Crystal	Theory	Contact potential [eV]
Fm-3m TaC(100) on P63/mmc V2AlC(0001)	ML-r2SCAN+rVV10	-1.28
film of 1T'-MoTe2(001) on VN(100)	ML-r2SCAN+rVV10	0.98
film of Pd(110) on NbIr(100)	ML-r2SCAN+rVV10	0.65
film of PtSi(100) on Cr2AlC(0001)	ML-r2SCAN+rVV10	0.38
film of MgAu(110) on TaTe2(20-1)	ML-r2SCAN+rVV10	-0.82
film of Ni2Si(100) on PtCoO2(0001), fit 4	ML-r2SCAN+rVV10	-0.52
film of LiPb(10-11) on Be(0001)	ML-r2SCAN+rVV10	-1.99
film of NbTe2(20-1) on Li(100)	ML-r2SCAN+rVV10	2.00
film of ZrB12(111) on Pd2Si(11-21)	ML-r2SCAN+rVV10	0.80
film of RuO2(110) on NbGa3(001), fit 3	ML-r2SCAN+rVV10	1.14
film of Sb(0001) on PaIr3(100)	ML-r2SCAN+rVV10	-0.86
film of Sr2Ru3O10(100) on TaC(100), fit 2	ML-r2SCAN+rVV10	0.53
Fm-3m Ni(100) on Pm-3m MgAg(100)	ML-r2SCAN+rVV10	1.05
film of Nd(0001) on PtIn(100) (P213)	ML-r2SCAN+rVV10	-1.24
film of MoN(10-10) on TiGa3(001)	ML-r2SCAN+rVV10	0.20
I-4 Ti3Ge(101) on Pm-3m Pd3Sn(111)	ML-r2SCAN+rVV10	-0.86
I4/mmm Y2BiO2(001) on Fm-3m CoSi2(110), fit 2	ML-r2SCAN+rVV10	-0.89
film of Ta5N6(10-12) on Ir(111)	ML-r2SCAN+rVV10	-1.95
film of ScAl3(100) on MoP2(010)	ML-r2SCAN+rVV10	-0.84
film of Ta4AlC3(0001) on Cu(111), fit 3	ML-r2SCAN+rVV10	-0.04
film of Li(110) on Mn3Ga(100), fit 2	ML-r2SCAN+rVV10	-1.28
film of TiSe2(0001) on Ni2In3(10-10)	ML-r2SCAN+rVV10	1.24
film of Ir(111) on Mn3Ga(001), fit 2	ML-r2SCAN+rVV10	1.38
film of Na(110) on WSi2(001), fit 2	ML-r2SCAN+rVV10	-1.79
Fm-3m NiSi2(111) on P63/mmc Mg(10-10), fit 4	ML-r2SCAN+rVV10	0.99
film of Li(100) on TaP(001)	ML-r2SCAN+rVV10	-1.56
film of Ni(111) on Y3Ge5(001)	ML-r2SCAN+rVV10	0.61
film of CrB(111) on LaNi2(111)	ML-r2SCAN+rVV10	1.83
Pm-3m TbMg(110) on Im-3m Ta(110)	ML-r2SCAN+rVV10	-1.35
film of Ti2GaC(0001) on Sb(0001), fit 2	ML-r2SCAN+rVV10	0.49
film of RuAl(100) on Nb5Se4(110)	ML-r2SCAN+rVV10	0.66
film of NbIr(101) on Pd5B2(100)	ML-r2SCAN+rVV10	-0.28